- hexagonal Pd2Si(0001) covered by cubic YH2(111), lattice match 2: ML-r2SCAN+rVV10 shortest distance across the interface 1.8 Å
- cubic Fe(110) contact on tetragonal Ca4Sb2O(001): ML-r2SCAN+rVV10 with HSE06 band edges (remark: this method failed a lab check) p-type Schottky barrier height 1.2 eV
- MgGd4Si2Se11 (Pna2_1, no. 33): ML-r2SCAN meta-GGA highest lattice vibrational frequency 457 cm^-1
- hexagonal Si3N4(10-10) grown on GaSe(0001) [P-6m2]: ML-r2SCAN+rVV10 with HSE06 band edges conduction-band offset (Si3N4 minus GaSe) 3.3 eV
- InCrCl6 (indium chromium chloride) (C2, no. 5): ML-r2SCAN+U+rVV10 shifted to the HSE06 gap refractive index at 589 nm 1.9
- La2RhNiAs2O2 (P-4m2): ML-r2SCAN meta-GGA Debye temperature from the mean phonon frequency 372 K
- BaY2PtO5 (barium yttrium platinum oxide) (P4/mbm, no. 127): ML-r2SCAN meta-GGA minimum lattice contribution to the thermal conductivity 1.1 W m⁻¹ K⁻¹
- Mg3Gd4O9 (magnesium gadolinium oxide) (R3, no. 146): ML-r2SCAN and HSE06 largest longitudinal piezoelectric voltage constant 33 mV m/N
- SrY2Te4Rh2O14 (P4/mbm, no. 127): ML-r2SCAN meta-GGA spacing of the two lowest CBs 0.0 eV
- BiCoNb2O8 (P-3m1, no. 164): ML-r2SCAN+U c-axis hole mass m_h,c 4 m₀
- TiBaGe2O7 (C2, no. 5): ML-r2SCANh, of the electrons alone, at long wavelengths refraction index 2.0
- BaMnB2O6 (R-3, no. 148): ML-r2SCAN+SOC SOC-induced spin-splitting parameter α (conduction band) 0.000 eV Å